Surrogate-model predictions

At the surrogate r2SCAN+rVV10 level, tetragonal K$_2$UO$_4$(001) covered by orthorhombic V$_3$B$_4$(112) (remark: this method failed a lab check: work of separation) shows a W$_{sep}$ of 0.66 J/m^2. At the surrogate r2SCAN+rVV10 level, rock-salt PaN(100) covered by bcc Li(110) shows a W$_{sep}$ of 1.32 J/m^2. According to surrogate r2SCAN+rVV10, triclinic Bi$_4$O$_7$(010) covered by orthorhombic Rb$_2$P$_3$(111) has a W$_{sep}$ of 1.01 J/m^2. According to surrogate r2SCAN+rVV10, C15 YPt$_2$(110) covered by hexagonal Ti$_2$GaC(0001) has a W$_{sep}$ of 4.38 J/m^2.